# Learned estimates of DFT results for known or invented materials (not first-principles results)

NaGaF4 (sodium gallium fluoride) (space group Pnma) / ML-r2SCAN+rVV10 / electron band mass 0.57 m_e
K3Ba2TaO6 (potassium barium tantalum oxide) (space group C2/m) / ML-r2SCAN+rVV10 / electron band mass 0.77 m_e
Tl2CaSnO4 (thallium calcium tin oxide) (space group Pmn21) / ML-r2SCAN+rVV10 / electron band mass 0.51 m_e
Y6MnSn2S14 (yttrium manganese tin sulfide) (space group P3) / ML-r2SCAN / electron band mass 2.11 m_e
Cs2BeF4 (cesium beryllium fluoride) (space group Pnma) / ML-r2SCAN / electron band mass 0.47 m_e
Cr(O2)F4 (space group P-1) / ML-r2SCAN+rVV10 / electron band mass 8.1 m_e
ZnVO(AsO4) (space group Pnma) / ML-r2SCAN / electron band mass 5.5 m_e
CsKMnF6 (cesium potassium manganese fluoride) (space group F-43m) / ML-r2SCAN+U / electron band mass 5.4 m_e
Ca7MgMo8O32 (calcium magnesium molybdenum oxide) (space group I-4) / ML-r2SCAN / electron band mass 4.9 m_e
FrZnH3 (francium zinc hydride) (space group I4/mmm) / ML-r2SCAN / electron band mass 0.45 m_e
P8O16Br4S4Sn (space group Pm) / ML-r2SCAN+rVV10 / electron band mass 2.41 m_e
RbNpS2 (rubidium neptunium sulfide) (space group P63/mmc) / ML-r2SCAN+rVV10 / electron band mass 0.51 m_e
Ba3Ga2(PO4)4 (space group P-1) / ML-r2SCAN / electron band mass 0.52 m_e
K2CaTi4Al2O13 (space group Cm) / ML-r2SCAN+U / electron band mass 2.48 m_e
RaSnF6 (space group R-3) / ML-r2SCAN / electron band mass 0.60 m_e
RbCuCaBr4 (rubidium copper calcium bromide) (space group Imma) / ML-r2SCAN+rVV10 / electron band mass 0.38 m_e